Surrogate-model predictions

We ran surrogate r2SCAN+rVV10 on a cubic TiIr3(110)/cubic calcium(100) junction and found that its ideal work of separation is 2.95 J m⁻².
When a NaCl-type lithium iodide (111)/cubic germanium telluride (110) junction is calculated with surrogate r2SCAN+rVV10, the ideal work of separation is 0.29 J m⁻².
When a cubic TiRu(100)/cubic zirconia(110) junction is calculated with surrogate r2SCAN+rVV10 (remark: this method failed a lab check: work of separation), the ideal work of separation is 2.29 J m⁻².
We ran surrogate r2SCAN+rVV10 on Pm-3m MgPd(111) on Pm-3m ScAl3(111) and found that its ideal work of separation is 2.88 J m⁻².
We ran surrogate r2SCAN+rVV10 on a cubic cadmium selenide (110)/half-Heusler YNiSb(100) junction and found that its ideal work of separation is 1.12 J m⁻².
When Pnma SrZrO3(010) on R-3m LiCoO2(10-14) is calculated with surrogate r2SCAN+rVV10, the ideal work of separation is 2.07 J m⁻².
When a tetragonal tungsten monoboride (001)/hexagonal zirconium(10-10) junction is calculated with surrogate r2SCAN+rVV10, the ideal work of separation is 4.76 J m⁻².
When a cubic cobalt aluminide (110)/cubic lanthanum dihydride (111) junction is calculated with surrogate r2SCAN+rVV10, the ideal work of separation is 2.11 J m⁻².
We ran surrogate r2SCAN+rVV10 on an orthorhombic chrome carbide (001)/cubic sodium chloride (100) junction (remark: this method failed a lab check: work of separation) and found that its ideal work of separation is 0.53 J m⁻².
When a cubic K2Pt(110)/half-Heusler TaRuSb(110) junction is calculated with surrogate r2SCAN+rVV10, the ideal work of separation is 1.68 J m⁻².
When palladium(001)/yttrium orthoaluminate (001) (orthorhombic perovskite structure) is calculated with surrogate r2SCAN+rVV10 (remark: this method failed a lab check: a work of adhesion's change between two substrates), the ideal work of separation is 1.5 J m⁻².
When Pm-3m SmRh(111) on P4/mmm TiAlN2(110) [rock salt (100)] is calculated with surrogate r2SCAN+rVV10, the ideal work of separation is 2.23 J m⁻².